Learned estimates of DFT results for possibly hypothetical materials (not first-principles results).

crystal  space group  case  method  remark  result
double-layer CuSe  -  -  ML-r²SCAN+rVV10  this method failed a lab check  separation energy per unit area 0.374 J m⁻²
GaO4V  #161  gallium–vanadium anti-site defect pair, charge: 0  ML-DFT-r2SCAN  -  formation energy of a pair of neighbouring anti-site defects 2.39 eV
AgLaO12Sr2Ti4  #139  -  ML-DFT-HSE06  without LO-TO splitting  highest optical phonon frequency at Γ 857 cm-1
Pt11Si12Ta49  #89  -  ML-DFT-r2SCAN  -  E_form -0.58 eV atom⁻¹
molybdenum(110) coating on lithium gallate (010)  -  -  ML-r²SCAN+rVV10  this method failed a lab check  interface separation energy 2.11 J m⁻²
Ge2OSc2Sr2  #38  -  ML-r²SCAN, from the Fermi surface  -  direction-averaged plasma frequency 0.90 eV
glassy Si-Ge-O (cation ratio Si:Ge = 54:46)  -  -  ML-DFT-r2SCAN  a learned potential made the glass  DC dielectric constant 4.51
Cs2PdSb2(1 1 0) surface  #63  from the bulk band edges  ML-r²SCAN+rVV10  -  E_vac − E_VBM 2.41 eV
tungsten(111) (Im-3m)/orthorhombic Ag3PSe4(010) interface  -  -  ML-r²SCAN+rVV10  this method failed a lab check  work of separation per unit area 2.95 J m⁻²
CaAcZn2  Fm-3m  -  ML-DFT-r2SCAN  -  elastic shear modulus 25.3 GPa
Mg4SeTe3(1 1 0) surface  #25  from the bulk band edges  ML-DFT-HSE06  -  E_vac − E_VBM 6.30 eV
B2Br2O21Te6Zn7(1 3 -1) surface  #15  from the bulk band edges  ML-DFT-r2SCAN  -  E_vac − E_VBM 6.65 eV
Al9Cr6N8Zr9  #227  -  ML-DFT-r2SCAN  -  elastic shear modulus 122 GPa
Ca6InAl2  Immm  -  ML-DFT-PBEsol  -  room-temperature resistivity 78 uOhm cm
glassy BSiON (22.7 at.% B, 17.8 at.% Si, 39.3 at.% O and 20.2 at.% N)  -  -  ML-DFT-r2SCAN  a learned potential made the glass  DC dielectric constant 4.40
GaGeLa  #189  V_{Ge} migration, path: the easiest  ML-r²SCAN on a learned potential's paths  -  migration barrier 1.04 eV
O23Se3V2W3  #5  -  ML-r²SCAN+rVV10  -  predicted energy band gap 2.11 eV
Mg3MoN4  #31  Fe_{Mg} defect  ML-r²SCAN with HSE06 band edges  further charges may be stable  (0/-) thermodynamic transition level above the valence band edge 3.91 eV
AlBeZn2(1 1 0) surface  #225  -  ML-RPBE  -  RPBE-calculated adsorption energy E_ads for CO -0.59 eV
pentatantalum trisilicide/diamond(110)  -  -  ML-DFT-r2SCAN  -  interfacial energy γ 4.12 J m⁻²
crystalline NbPd/a-HfO2 interface, with 2 interfacial O atoms per nm²  -  -  ML-DFT-r2SCAN  a learned potential made the glass; this method failed a lab check  effective metal work function 4.16 eV
AgGaP4Si2  #82  -  ML-DFT-HSE06  -  E_form -0.25 eV atom⁻¹
glassy SiTaLaON (20.8 at.% Si, 10.6 at.% Ta, 3.9 at.% La, 46.6 at.% O and 18.1 at.% N)  -  -  ML-DFT-r2SCAN  a learned potential made the glass  ΔE_form -2.41 eV atom⁻¹
GaGeS3(10-11) surface  #162  from the bulk band edges  ML-DFT-r2SCAN  -  E_vac − E_VBM 6.25 eV
amorphous Si83S17 oxide  -  -  ML-r²SCAN+rVV10  a learned potential made the glass  per-atom formation energy -2.77 eV atom⁻¹
RbS6Sn4Tl3  #4  -  ML-DFT-r2SCAN  -  r2SCAN electronic dielectric constant 7.96
PbS4Sr3  #166  P_{S} defect  an ML model of the study of a defect (r²SCAN, against HSE06's band edges, with one trapped carrier's self-interaction removed)  further charges may be stable  formation energy of the defect with the Fermi level at mid-gap, under growth conditions that favour it 0.91 eV
glassy aluminum titanium oxide (Ti/(Al+Ti) = 0.44)  -  -  ML-DFT-r2SCAN  a learned potential made the glass  DC dielectric constant 16.2
Al3BaLiN4(1 0 0) surface  #8  from the bulk band edges  ML-DFT-HSE06  -  E_vac − E_VBM 2.62 eV
platinum monogermanide/c-BN(110)  -  -  ML-DFT-r2SCAN  -  interfacial energy γ 3.85 J m⁻²
Ag5Fe8Hf3Zr16(1 0 0) surface  #58  -  ML-DFT-r2SCAN  -  E_vac − EF 3.79 eV
Ca2InSb3Se3  P-1  temperature: 300  ML-r²SCAN+rVV10  -  direction-averaged phonon thermal conductivity of the isotopically pure crystal at 300 K from the Boltzmann transport equation with r2SCAN 1.52 W/m-K